# Predictions of a model fitted to DFT for materials that may not exist (not first-principles results)

With ML-r²SCAN+rVV10, we obtain for triclinic C26H42Cl4N4O (space group No. 1) a me* of 10.6 m_e.

Calculations on the a-Lu2O3/GaP interface with ML-r²SCAN with hybrid band edges (remark: a learned potential made the glass; this method failed a lab check) yield a conduction band offset (Lu2O3 relative to GaP) of 1.20 eV.

Calculations on Sr/Na-doped SiO2 glass (14 cation % Sr and 4 cation % Na) with ML-r2SCAN (remark: a learned potential made the glass) yield a dielectric constant κ (static) of 5.45.

Calculations on the Hg0.1875Zn0.8125Se/AlAs0.4375P0.5625 heterojunction grown on GaAs(110) with ML-HSE06 + spin-orbit coupling (remark: this method failed a lab check) yield a valence-band edge of Hg0.1875Zn0.8125Se above that of AlAs0.4375P0.5625 of -0.01 eV.

With ML-r2SCAN, we obtain for tetragonal Sc12PdIn3 (space group No. 123) a formation enthalpy of -0.35 eV atom⁻¹.

Calculations on triclinic VCdAs3O11 (space group No. 1) (temperature: 300) with ML-r2SCAN yield an isotopically pure average lattice thermal conductivity at room temperature (r2SCAN, BTE) of 1.75 W m-1 K-1.

With ML-r2SCAN, we obtain for orthorhombic Cs4RbIn2Te3As9 (space group No. 33) a formation enthalpy of -0.58 eV atom⁻¹.

Calculations on Ba3MnO6 (space group P21/m) with ML-r²SCAN+U yield a formation enthalpy of -2.42 eV atom⁻¹.